Machine-learning estimates, not calculations

HfO2 (Pca21), N migration by the interstitial mechanism, polar orthorhombic, charge +1 by surrogate HSE06 => migration barrier 1.4 eV
4H-SiC, migration of the As_Si–v_Si pair, q = 0 by ML-predicted HSE06 => migration barrier 5.09 eV